Q: What does ML-r2SCAN meta-GGA give for ordered Na0.5Li0.5ScSe2 (space group P1, No. 1)?
A: The estimated E_gap is 1.52 eV.

Q: What does ML-r2SCAN+rVV10 give for LiAgCaBr4 (space group Imma, No. 74)?
A: The estimated E_gap is 3.56 eV.

Q: What does ML-r2SCAN meta-GGA give for the (001) surface of La2MgInN (space group P4/mmm)?
A: The E_vac − E_F is 2.71 eV.

Q: What does ML-RPBE give for the (112) surface plane of LaPt2SnP (space group P4/nmm, No. 129)?
A: The oxygen adsorption energy calculated with the RPBE functional is -0.27 eV.

Task: estimate the ML-r2SCAN meta-GGA result for the (112) surface of AgAl4GeSb3 (space group I4/mmm).
Answer: energy of hydrogen adsorption with the regularized-restored SCAN (r²SCAN) functional -0.22 eV

Q: What does ML-r2SCAN meta-GGA give for HfPd2B2C (space group F-43m)?
A: The bulk resistivity at room temperature is 47 micro-ohm cm.

Task: estimate the ML-HSE06 hybrid DFT result for BeSiAsP (space group Cc).
Answer: estimated E_gap 1.71 eV

Task: estimate the ML-DD-RSH-CAM with spin-orbit coupling result for LuBiO3 (space group P3221, No. 154).
Answer: estimated E_gap 4.56 eV

Q: What does ML-r2SCAN+U give for Co2SiO4 (space group Pnma) (at 300 K)?
A: The lattice thermal conductivity κ_l in the absence of isotopic disorder is 6.1 W/m-K.

Q: What does ML-r2SCAN+rVV10 give for Y0.43Si0.42Al0.15O0.96N0.5 glass (remark: a learned potential made the glass)?
A: The formation energy is -2.73 eV/atom.

Q: What does ML-r2SCAN meta-GGA give for Ca6In5Ga (space group Cmmm)?
A: The bulk modulus is 38.2 GPa.

Task: estimate the ML model of a learned potential result for Al0.72Si0.28O0.84N0.54 glass.
Answer: dens. 2.92 g/cm3

Task: estimate the ML-r2SCAN+rVV10 result for amorphous Al73Ga21W6 oxide (remark: a learned potential made the glass).
Answer: dens. 4.00 g/cm3

Q: What does ML-r2SCAN with hybrid band edges give for the ML MoTe2/a-Hf0.9B0.1O1.95 interface (remark: a learned potential made the glass; this method failed a lab check)?
A: The conduction band discontinuity (barrier for electrons) is 1.76 eV.

Q: What does ML-r2SCAN meta-GGA give for Gd4Se4SiO20 (space group I41/amd, No. 141)?
A: The bulk modulus is 100 GPa.

Q: What does an ML model of a dielectric-dependent hybrid + SOC give for BaSn0.25Ti0.75O3/Sr0.5Pb0.5ZrO3 on Ba0.5Ca0.5HfO3(001) (remark: this method failed a lab check)?
A: The VBM of BaSn0.25Ti0.75O3 relative to Sr0.5Pb0.5ZrO3 is -0.80 eV.

Q: What does ML-r2SCAN and r2SCAN+rVV10 give for CuAlI4 (space group P63mc, No. 186)?
A: The static relative permittivity is 5.29.

Q: What does ML-r2SCAN+rVV10 give for RaPbO2 (space group P21/c, No. 14) (temperature: 300)?
A: The directionally averaged lattice thermal conductivity κ_l at room temperature for a monoisotopic composition (Peierls–Boltzmann equation, r2SCAN) is 1.20 W/m-K.

Task: estimate the ML-r2SCAN+rVV10 result for In20Se80 glass (remark: a learned potential made the glass).
Answer: dens. 4.91 g/cm3

Q: What does ML-r2SCAN meta-GGA give for RbAgPtF6 (space group P312, No. 149)?
A: The hole effective mass is 30.1 mₑ.

Q: What does ML-DFT (PBEsol) give for the (11-20) surface plane of Pd3Au8In (space group P3m1, No. 156)?
A: The E_vac − E_F is 5.02 eV.

Q: What does ML-r2SCAN meta-GGA give for paired Pt-on-Ga and Ga-on-Pt antisites in Ga7NiPt5 (space group P63/mmc, No. 194) (charge: 0)?
A: The ΔE for site exchange of a nearby atom pair is 1.53 eV.

Task: estimate the ML-r2SCAN meta-GGA result for PtCu2Al2 (space group I-42d, No. 122).
Answer: formation energy -0.52 eV/atom

Q: What does ML-HSE06 hybrid DFT give for a missing As atom (VAs) in ordered Mg3SbAs0.5P0.5 (space group P21/c, No. 14) (remark: further charges may be stable)?
A: The E(+/0) - E_VBM is 1.39 eV.